At the ML-r²SCAN+rVV10 level, amorphous Hf72Sr15Si13 oxynitride with 17% N (remark: a learned potential made the glass) shows a volumetric mass density of 7.9 g/cm3.

At the ML-r²SCAN+rVV10 with HSE06 band edges level, Fm-3m Pt(110) on Fd-3m La2Sn2O7(100) (remark: this method failed a lab check) shows an n-SBH of 2.0 eV.

According to ML-r2SCAN, amorphous Si61Ta24Mg15 oxynitride with 25% N (remark: a learned potential made the glass) has a formation energy of -2.4 eV per atom.

According to ML-r2SCAN, Mg2Mn (I4/mmm, #139) has a shear modulus G of 35 GPa.